Lu(0001) (P6₃/mmc)/CoF₂(110) (P4₂/mnm) interface by ML-r2SCAN+rVV10 with HSE06 band edges (remark: this method failed a lab check) => n-type barrier height 2.08 eV
ZrN(100) (Fm3̄m)/MgAl₂O₄(100) (Fd3̄m) interface by ML-r2SCAN+rVV10 with HSE06 band edges (remark: this method failed a lab check) => n-type barrier height 2.40 eV
Tl(101̄0) (P6₃/mmc)/La₂O₃(0001) (P3̄m1) interface, lattice match 3 by ML-r2SCAN+rVV10 with HSE06 band edges (remark: this method failed a lab check) => n-type barrier height 2.09 eV
Sb₂Te(0001) (P3̄m1)/In₄Sn₃O₁₂(001) (P1̄) interface by ML-r2SCAN+rVV10 with HSE06 band edges (remark: this method failed a lab check) => n-type barrier height -0.23 eV
Sc₃InN(111) (Pm3̄m)/MoTe₂(0001) (P6₃/mmc) interface by ML-r2SCAN+rVV10 with HSE06 band edges (remark: this method failed a lab check) => n-type barrier height 0.37 eV
In(001) (I4/mmm)/Ba₃TiS₅(001) (I4/mcm) interface by ML-r2SCAN+rVV10 with HSE06 band edges (remark: this method failed a lab check) => n-type barrier height 0.63 eV
Ta₂GaC(0001) (P6₃/mmc)/MgSe(100) (Fm3̄m) interface by ML-r2SCAN+rVV10 with HSE06 band edges (remark: this method failed a lab check) => n-type barrier height -0.29 eV
P6/mmm ThIr5(0001) on Fd-3m MgAl2O4(110) by ML-r2SCAN+rVV10 with HSE06 band edges (remark: this method failed a lab check) => n-type barrier height 3.48 eV